Crystal; Symmetry; Method; Permittivity at 633 nm (ε1)
AgMnFeGa; F-43m, cubic; ML-r²SCAN; -3.8
Hf4Zn4Ga10Rh; P3m1, trigonal; ML-r²SCAN; 3.5
Cd2CuGa2; P-3m1, trigonal; ML-r²SCAN; -28.3
ZrAuSe; R3m, rhombohedral; ML-r²SCAN+rVV10; 6.1
La2Pt3Cu4Si; P1, triclinic; ML-r²SCAN; -3.1
Sr2Ca3P25; Pmmm, orthorhombic; ML-r²SCAN+rVV10; 8.9
TaPt2Cu2; C2/m, monoclinic; ML-r²SCAN; 8.7
Mg10Zr6Ti6AlGa; R3, rhombohedral; ML-r²SCAN; -4.9
SrHfAl3; Imma; ML-r²SCAN; 2.6
WMo2Tc3Al; P4/mmm; ML-r²SCAN; 9.9
MgMn4Ir2Pt5; P4/mmm, tetragonal; ML-r²SCAN; -3.1
Ca10La15Ir2Ru3; Pnma, orthorhombic; ML-r²SCAN; -4.7